compound	space group	functional	result
H2TiF7	#33	ML-r2SCAN shifted to the HSE06 gap	double refraction at long wavelengths 0.046
Sc4Co2AlGe4	#12	ML-DFT (r2SCAN)	ρλ figure of merit along the worst transport axis 60 ×10⁻¹⁶ Ω m²